Neural-network predictions for materials that may not exist (not first-principles results)

We ran ML-HSE06 + spin-orbit coupling on the junction between ZnxCd1−xS (x = 0.5) and ZnSe (substrate: GaSb(001)) (remark: this method failed a lab check) and found that its ΔEc (ZnSe relative to Zn0.5Cd0.5S) is 0.2 eV.
We ran ML-HSE06 + spin-orbit coupling on the junction between HgxCd1−xS (x = 0.4375) and AlxGa1−xSb (x = 0.1875) (substrate: InP(001)) (remark: this method failed a lab check) and found that its ΔEc (Al0.1875Ga0.8125Sb relative to Hg0.4375Cd0.5625S) is 1.2 eV.
When In0.3125Ga0.6875As0.6875P0.3125/Al0.125Ga0.875As0.875Sb0.125 on GaAs(001) is calculated with ML-HSE06 + spin-orbit coupling (remark: this method failed a lab check), the ΔEc (Al0.125Ga0.875As0.875Sb0.125 relative to In0.3125Ga0.6875As0.6875P0.3125) is 0.2 eV.
When the junction between ZnO and InxAl1−xN (x = 0.125) (substrate: Al0.6875Ga0.3125N(0001)) is calculated with ML-HSE06 + spin-orbit coupling (remark: this method failed a lab check), the ΔEc (In0.125Al0.875N relative to ZnO) is 1.0 eV.
We ran ML-HSE06 + spin-orbit coupling on GaAs0.875P0.125/In0.1875Al0.0625Ga0.75As on InP(001) (remark: this method failed a lab check) and found that its ΔEc (In0.1875Al0.0625Ga0.75As relative to GaAs0.875P0.125) is -0.1 eV.
We ran ML-HSE06 + spin-orbit coupling on the junction between In0.5Al0.5As0.6875P0.3125 and InAs0.0625P0.4375Sb0.5 (substrate: InP(001)) (remark: this method failed a lab check) and found that its ΔEc (InAs0.0625P0.4375Sb0.5 relative to In0.5Al0.5As0.6875P0.3125) is -0.3 eV.
When the junction between InP and In0.375Ga0.625As0.75Sb0.25 (substrate: InP(001)) is calculated with ML-HSE06 + spin-orbit coupling (remark: this method failed a lab check), the ΔEc (In0.375Ga0.625As0.75Sb0.25 relative to InP) is -0.2 eV.
We ran ML-HSE06 + spin-orbit coupling on the junction between AlAs1−xSbx (x = 0.1875) and InxGa1−xAs (x = 0.3125) (substrate: InAs(110)) (remark: this method failed a lab check) and found that its ΔEc (In0.3125Ga0.6875As relative to AlAs0.8125Sb0.1875) is -1.0 eV.
When the junction between In0.4375Ga0.5625P0.4375Sb0.5625 and In0.125Al0.875As0.6875Sb0.3125 (substrate: In0.625Al0.375As(001)) is calculated with ML-HSE06 + spin-orbit coupling (remark: this method failed a lab check), the ΔEc (In0.125Al0.875As0.6875Sb0.3125 relative to In0.4375Ga0.5625P0.4375Sb0.5625) is 0.3 eV.
When the junction between Al0.125Ga0.875As0.5625Sb0.4375 and GaAs (substrate: GaAs(001)) is calculated with ML-HSE06 + spin-orbit coupling (remark: this method failed a lab check), the ΔEc (GaAs relative to Al0.125Ga0.875As0.5625Sb0.4375) is -0.2 eV.
When the junction between ZnxMg1−xS (x = 0.625) and CdS1−xTex (x = 0.75) (substrate: CdTe(110)) is calculated with ML-HSE06 + spin-orbit coupling (remark: this method failed a lab check), the ΔEc (CdS0.25Te0.75 relative to Zn0.625Mg0.375S) is 0.1 eV.
When the junction between Al0.9375Ga0.0625As0.5P0.5 and In0.125Al0.125Ga0.75P (substrate: GaAs(001)) is calculated with ML-HSE06 + spin-orbit coupling (remark: this method failed a lab check), the ΔEc (In0.125Al0.125Ga0.75P relative to Al0.9375Ga0.0625As0.5P0.5) is 0.2 eV.
When the junction between GaAs and In0.8125Ga0.1875As0.875Sb0.125 (substrate: In0.875Al0.125P(001)) is calculated with ML-HSE06 + spin-orbit coupling (remark: this method failed a lab check), the ΔEc (In0.8125Ga0.1875As0.875Sb0.125 relative to GaAs) is -0.4 eV.
When the junction between ZnS0.625Se0.125Te0.25 and AlxGa1−xAs (x = 0.625) (substrate: GaAs(001)) is calculated with ML-HSE06 + spin-orbit coupling (remark: this method failed a lab check), the ΔEc (Al0.625Ga0.375As relative to ZnS0.625Se0.125Te0.25) is 0.2 eV.
When the junction between CdxMg1−xSe (x = 0.875) and In0.75Al0.25As0.25P0.75 (substrate: Zn0.125Cd0.875Se(001)) is calculated with ML-HSE06 + spin-orbit coupling (remark: this method failed a lab check), the ΔEc (In0.75Al0.25As0.25P0.75 relative to Cd0.875Mg0.125Se) is 0.3 eV.
When the junction between InxAl1−xP (x = 0.75) and AlxGa1−xAs (x = 0.5) (substrate: In0.1875Al0.8125As0.5Sb0.5(001)) is calculated with ML-HSE06 + spin-orbit coupling (remark: this method failed a lab check), the ΔEc (Al0.5Ga0.5As relative to In0.75Al0.25P) is 0.0 eV.
We ran ML-HSE06 + spin-orbit coupling on the junction between Zn0.75Cd0.25S0.75Te0.25 and AlSb (substrate: InP(001)) (remark: this method failed a lab check) and found that its ΔEc (AlSb relative to Zn0.75Cd0.25S0.75Te0.25) is 0.5 eV.
We ran ML-HSE06 + spin-orbit coupling on the junction between AlxGa1−xN (x = 0.0625) and InxAl1−xN (x = 0.0625) (substrate: AlN(0001)) (remark: this method failed a lab check) and found that its ΔEc (In0.0625Al0.9375N relative to Al0.0625Ga0.9375N) is 0.9 eV.
We ran ML-HSE06 + spin-orbit coupling on the junction between ZnxCd1−xSe (x = 0.6875) and Zn0.8125Cd0.1875Se0.5625Te0.4375 (substrate: InP(001)) (remark: this method failed a lab check) and found that its ΔEc (Zn0.8125Cd0.1875Se0.5625Te0.4375 relative to Zn0.6875Cd0.3125Se) is 0.4 eV.
When AlAs0.625Sb0.375/Zn0.5Cd0.5Se on InP(110) is calculated with ML-HSE06 + spin-orbit coupling (remark: this method failed a lab check), the ΔEc (Zn0.5Cd0.5Se relative to AlAs0.625Sb0.375) is -0.8 eV.
When ZnSe/Cd0.6875Mg0.3125S on ZnSe0.9375Te0.0625(001) is calculated with ML-HSE06 + spin-orbit coupling (remark: this method failed a lab check), the ΔEc (Cd0.6875Mg0.3125S relative to ZnSe) is -0.4 eV.
We ran ML-HSE06 + spin-orbit coupling on the junction between In0.25Al0.625Ga0.125Sb and In0.25Ga0.75As0.5Sb0.5 (substrate: GaSb(110)) (remark: this method failed a lab check) and found that its ΔEc (In0.25Ga0.75As0.5Sb0.5 relative to In0.25Al0.625Ga0.125Sb) is -1.0 eV.
When the junction between Si1−xSnx (x = 0.03125) and HgxZn1−xSe (x = 0.25) (substrate: Si0.75Ge0.25(001)) is calculated with ML-HSE06 + spin-orbit coupling (remark: this method failed a lab check), the ΔEc (Hg0.25Zn0.75Se relative to Si0.96875Sn0.03125) is 0.0 eV.
We ran ML-HSE06 + spin-orbit coupling on the junction between In0.1875Al0.375Ga0.4375N and Mg0.3125Cd0.25Zn0.4375O (substrate: GaN(10−10)) (remark: this method failed a lab check) and found that its ΔEc (Mg0.3125Cd0.25Zn0.4375O relative to In0.1875Al0.375Ga0.4375N) is -0.4 eV.
We ran ML-HSE06 + spin-orbit coupling on GaAs0.625Sb0.375/Hg0.125Zn0.3125Mg0.5625Se on GaAs(001) (remark: this method failed a lab check) and found that its ΔEc (Hg0.125Zn0.3125Mg0.5625Se relative to GaAs0.625Sb0.375) is -0.1 eV.
When the junction between AlxGa1−xSb (x = 0.1875) and InP (substrate: InP(001)) is calculated with ML-HSE06 + spin-orbit coupling (remark: this method failed a lab check), the ΔEc (InP relative to Al0.1875Ga0.8125Sb) is -0.6 eV.
When the junction between In0.75Ga0.25As0.9375Sb0.0625 and InAs1−xPx (x = 0.5625) (substrate: InP(110)) is calculated with ML-HSE06 + spin-orbit coupling (remark: this method failed a lab check), the ΔEc (InAs0.4375P0.5625 relative to In0.75Ga0.25As0.9375Sb0.0625) is 0.2 eV.
When the junction between InxGa1−xSb (x = 0.5) and In0.375Al0.625As0.5Sb0.5 (substrate: InP(001)) is calculated with ML-HSE06 + spin-orbit coupling (remark: this method failed a lab check), the ΔEc (In0.375Al0.625As0.5Sb0.5 relative to In0.5Ga0.5Sb) is 0.3 eV.
We ran ML-HSE06 + spin-orbit coupling on the junction between AlxGa1−xAs (x = 0.1875) and AlP (substrate: AlAs0.875P0.125(001)) (remark: this method failed a lab check) and found that its ΔEc (AlP relative to Al0.1875Ga0.8125As) is -0.5 eV.
When the junction between In0.4375Ga0.5625As0.125P0.875 and Al0.8125Ga0.1875As0.875Sb0.125 (substrate: In0.375Ga0.625As(001)) is calculated with ML-HSE06 + spin-orbit coupling (remark: this method failed a lab check), the ΔEc (Al0.8125Ga0.1875As0.875Sb0.125 relative to In0.4375Ga0.5625As0.125P0.875) is 0.2 eV.
We ran ML-HSE06 + spin-orbit coupling on the junction between In0.1875Al0.125Ga0.6875Sb and AlxGa1−xAs (x = 0.0625) (substrate: InAs(001)) (remark: this method failed a lab check) and found that its ΔEc (Al0.0625Ga0.9375As relative to In0.1875Al0.125Ga0.6875Sb) is -0.7 eV.
When the junction between In0.25Ga0.75As0.3125Sb0.6875 and AlSb (substrate: GaAs(001)) is calculated with ML-HSE06 + spin-orbit coupling (remark: this method failed a lab check), the ΔEc (AlSb relative to In0.25Ga0.75As0.3125Sb0.6875) is 0.0 eV.